Estimates for ideal, clean interfaces

surrogate r2SCAN+rVV10 run on Ta2GaC (0001)/TaGe2 (0001) stack finished: work of separation = 4.62 J/m²